These calculated values have been blurred a little, so none is exact

monoclinic HfO2, vacancy-vacancy pair (V_O–V_O) by approximate hybrid DFT (HSE06) -> pairing energy for V_O (q = 0) + V_O (q = 0) ⇌ (V_O–V_O) (q = 0) (isolated defects minus complex) 0.3 eV